Ag2Sn3 (Pm-3n) | ML-r2SCAN | predicted band gap 0.00 eV
O6Sc2TbTi (P-1) | ML-r2SCAN+U (remark: 4f levels left out) | predicted band gap 1.61 eV
NiTeY3 (C2/m) | ML-r2SCAN | predicted band gap 0.00 eV
Ti12TlIn3Tc8 (Amm2) | ML-r2SCAN | predicted band gap 0.00 eV
AlB6NpO13 (P-1) | ML-r2SCANh | predicted band gap 2.77 eV
Al8As22AuO48Ti (P1) | ML-r2SCANh | predicted band gap 1.77 eV
CoGe2RhZr2 (Cmmm) | ML-r2SCAN | predicted band gap 0.00 eV
AgIrPd4Zr4 (P63/mmc) | ML-r2SCAN | predicted band gap 0.00 eV